Estimated by a model fitted to DFT

- polar orthorhombic HfO<sub>2</sub>, interstitial Lu diffusion, singly positive: ML-estimated DFT (r2SCAN) migration barrier 2.34 eV
- 4H-SiC, vacancy-assisted diffusion of substitutional F on Si sites, net charge 0: ML-predicted DFT (r2SCAN) migration barrier 6.45 eV